ML-r²SCAN with HSE06 band edges predicts that a vacancy on the O sublattice in trigonal ordered Ba0.5Sr0.5CdOSe [No. 156] (in the growth regime where the defect forms most readily) (remark: further charges may be stable) has a formation energy with Fermi level in mid gap of 0.94 eV.
ML-r²SCAN+rVV10 with HSE06 band edges predicts that a vacancy on the Se sublattice in triclinic BaHoAgSe3 [No. 1] (in the growth regime where the defect forms most readily) (remark: further charges may be stable) has a formation energy with Fermi level in mid gap of 2.59 eV.
ML-r²SCAN+rVV10 with HSE06 band edges predicts that substitutional F on the Se site in tetragonal BaSe3 [No. 113] (in the growth regime where the defect forms most readily) (remark: further charges may be stable) has a formation energy with Fermi level in mid gap of 1.30 eV.
ML-r²SCAN+rVV10 with HSE06 band edges gives Ga on the In site in monoclinic InGa2As3 [No. 9] (in the growth regime where the defect forms most readily) (remark: further charges may be stable) a formation energy with Fermi level in mid gap of -0.01 eV.
ML-r²SCAN with HSE06 band edges predicts that substitutional Al on the C site in orthorhombic LiB13C2 [No. 74] (in the growth regime where the defect forms most readily) (remark: further charges may be stable) has a formation energy with Fermi level in mid gap of 3.15 eV.
ML-r²SCAN+rVV10 with HSE06 band edges predicts that substitutional F on the Se site in hexagonal MnSe [No. 194] (in the growth regime where the defect forms most readily) (remark: further charges may be stable) has a formation energy with Fermi level in mid gap of 1.51 eV.
ML-r²SCAN with HSE06 band edges gives a Ca self-interstitial in orthorhombic Ca2Sc2O5 [No. 69] (in the growth regime where the defect forms most readily) (remark: further charges may be stable) a formation energy with Fermi level in mid gap of -0.33 eV.
ML-r²SCAN with HSE06 band edges gives a vacancy on the O sublattice in monoclinic NaYO2 [No. 15] (in the growth regime where the defect forms most readily) (remark: further charges may be stable) a formation energy with Fermi level in mid gap of 0.51 eV.
an ML model of the study of a defect (r²SCAN+rVV10, against HSE06's band edges) gives substitutional C on the N site in orthorhombic NH4SnBr3 [No. 62] (remark: further charges may be stable) a defect's formation energy in mid-gap, under the growth that favours it of 2.12 eV.
ML-r²SCAN with HSE06 band edges predicts that interstitial H in triclinic MgMo3S4 [No. 2] (in the growth regime where the defect forms most readily) (remark: further charges may be stable) has a formation energy with Fermi level in mid gap of 1.63 eV.
ML-r²SCAN with HSE06 band edges predicts that substitutional N on the O site in trigonal ordered CuIn0.5Ga0.5O2 [No. 164] (in the growth regime where the defect forms most readily) (remark: further charges may be stable) has a formation energy with Fermi level in mid gap of 3.22 eV.
ML-r²SCAN+rVV10 with HSE06 band edges predicts that a vacancy on the Se sublattice in orthorhombic ordered Hg0.5Mg0.5Se [No. 31] (in the growth regime where the defect forms most readily) (remark: further charges may be stable) has a formation energy with Fermi level in mid gap of 1.32 eV.
an ML model of the study of a defect (r²SCAN, against HSE06's band edges) gives interstitial H in BeAlAsTe [R3m] (remark: further charges may be stable) a defect's formation energy in mid-gap, under the growth that favours it of 1.73 eV.
ML-r²SCAN with HSE06 band edges gives a vacancy on the Nb sublattice in NbFeSb half-Heusler (in the growth regime where the defect forms most readily) (remark: further charges may be stable) a formation energy with Fermi level in mid gap of 1.94 eV.
ML-r²SCAN with HSE06 band edges predicts that substitutional P on the Ge site in hexagonal Ge2MoN4 [No. 194] (in the growth regime where the defect forms most readily) (remark: further charges may be stable) has a formation energy with Fermi level in mid gap of 0.46 eV.
ML-r²SCAN with HSE06 band edges predicts that N on the S site in orthorhombic Zr2N2S [No. 71] (in the growth regime where the defect forms most readily) (remark: further charges may be stable) has a formation energy with Fermi level in mid gap of 2.16 eV.
ML-r²SCAN with HSE06 band edges predicts that substitutional Ag on the Zn site in monoclinic Zn3V2TeO10 [No. 14] (in the growth regime where the defect forms most readily) (remark: further charges may be stable) has a formation energy with Fermi level in mid gap of 0.91 eV.
an ML model of the study of a defect (r²SCAN+rVV10, against HSE06's band edges) predicts that interstitial H in monoclinic MgZn2Se3 [No. 9] (remark: further charges may be stable) has a defect's formation energy in mid-gap, under the growth that favours it of 2.05 eV.
an ML model of the study of a defect (r²SCAN, against HSE06's band edges, with one trapped carrier's self-interaction removed) gives Cu on Zn's site in MgZnSi2As4 [I-4] (remark: further charges may be stable) a defect's formation energy in mid-gap, under the growth that favours it of 0.11 eV.
an ML model of the study of a defect (r²SCAN+rVV10, against HSE06's band edges) gives substitutional Sr on the Ca site in orthorhombic CaAgSCl [No. 62] (remark: further charges may be stable) a defect's formation energy in mid-gap, under the growth that favours it of 0.24 eV.
an ML model of the study of a defect (r²SCAN, against HSE06's band edges) gives interstitial H in monoclinic ordered Sc0.25Ga0.75N [No. 8] (remark: further charges may be stable) a defect's formation energy in mid-gap, under the growth that favours it of 0.85 eV.
ML-r²SCAN with HSE06 band edges predicts that Li on Mg's site in Mg2SiO4 [Cmc21] (in the growth that favours it most) (remark: further charges may be stable) has a formation energy with Fermi level in mid gap of -0.94 eV.
ML-r²SCAN with HSE06 band edges predicts that interstitial H in tetragonal LuTaO4 [No. 88] (in the growth regime where the defect forms most readily) (remark: further charges may be stable) has a formation energy with Fermi level in mid gap of 1.28 eV.
an ML model of the study of a defect (r²SCAN+rVV10, against HSE06's band edges, with one trapped carrier's self-interaction removed) gives substitutional F on the Te site in rhombohedral MnAlCd2AgTe5 [No. 166] (remark: further charges may be stable) a defect's formation energy in mid-gap, under the growth that favours it of 1.77 eV.
an ML model of the study of a defect (r²SCAN+rVV10, against HSE06's band edges) predicts that interstitial H in rhombohedral Pb2SeI2 [No. 166] (remark: further charges may be stable) has a defect's formation energy in mid-gap, under the growth that favours it of 1.77 eV.
ML-r²SCAN with HSE06 band edges gives La on Y's site in Y2ZnS4 [Pnma] (in the growth that favours it most) (remark: further charges may be stable) a formation energy with Fermi level in mid gap of 0.38 eV.
ML-r²SCAN+rVV10 with HSE06 band edges predicts that Sc on Mg's site in MgZnSe2 [Cm] (in the growth that favours it most) (remark: further charges may be stable) has a formation energy with Fermi level in mid gap of 0.44 eV.
ML-r²SCAN with HSE06 band edges predicts that interstitial As in GaAlAs2 [P-4m2] (in the growth that favours it most) (remark: further charges may be stable) has a formation energy with Fermi level in mid gap of 3.43 eV.
ML-r²SCAN with HSE06 band edges predicts that substitutional vanadium on the Ta site in orthorhombic Ta2Ni3S8 [No. 55] (in the growth regime where the defect forms most readily) (remark: further charges may be stable) has a formation energy with Fermi level in mid gap of 0.58 eV.
ML-r²SCAN with HSE06 band edges gives Sn on the Hf site in orthorhombic HfTiSnO6 [No. 33] (in the growth regime where the defect forms most readily) (remark: further charges may be stable) a formation energy with Fermi level in mid gap of 0.26 eV.
ML-r²SCAN+rVV10 with HSE06 band edges predicts that a vacancy on the S sublattice in orthorhombic ordered Be2ZnSe0.75S2.25 [No. 31] (in the growth regime where the defect forms most readily) (remark: further charges may be stable) has a formation energy with Fermi level in mid gap of 2.25 eV.
ML-r²SCAN with HSE06 band edges predicts that substitutional Ga on the Zr site in triclinic SrZrGeO5 [No. 2] (in the growth regime where the defect forms most readily) (remark: further charges may be stable) has a formation energy with Fermi level in mid gap of 0.61 eV.